Estimates, from a fitted model

Columns: ML-estimated thermal conductivity k [W/(m K)]; ML-estimated maximum zone-centre phonon frequency [cm⁻¹]; ML-estimated melting point [kelvin]; ML-estimated polycrystalline bulk modulus [gigapascals]
Ca2.97Fe0.03Al2Si3O12H0.28, 6.0 1115 1923 170
Zn0.8Be0.2Se (#216), 5.4 481 1636 70
B5Nd3O12, 4.4 1298 1660 150
Er3O12Tl5, 3.0 608 1713 150
AsHo3S7 (#225), 1.0 392 1481 68
Mg3Sb, 18 239 1065 39
Al0.7B0.3N, 20 991 2066 230
ordered Sc0.5In0.5N, 9 589 2023 180
Al4Ca3O9 (#35), 4.4 891 2038 100
AsGa3Te3 (#31), 2.1 255 1112 41
V0.02Nb1.98ZnS6, 3.0 443 1343 43
Co2Hf2O7, 5.2 759 2182 220
NiCoCuSbO6, 5.1 695 1482 170
AgGa2KS4, 1.1 395 1084 37
scandium iodide, 1.2 248 1009 14
Cl6Mo, 1.5 462 394 11
GeH3O7PrS, 1.5 2292 920 66
CdGa2GeS6, 1.5 422 1203 42
CLu2NiO6, 3.0 1348 1922 150
Ca5I13Rb3, 0.70 182 861 12
GeOs, 6.1 311 1794 190
Cl12Cr3Sb, 1.1 392 637 17
Ba3Ir2O7, 2.3 649 1730 120
F10K5Na2Yb, 1.7 430 1063 36
carbon ditelluride, 4.6 1138 469 9
Ag3KO2, 1.0 506 912 39
Ag3NbS3.6Se0.4, 0.66 427 1131 28
Co4KSb12, 3.2 257 1082 90
LaYbMgCS6, 1.3 906 1398 55
ISb3, 0.9 176 712 30
Ca2O4Zr, 4.2 673 2522 130
TmCrSb, 3.2 214 1752 73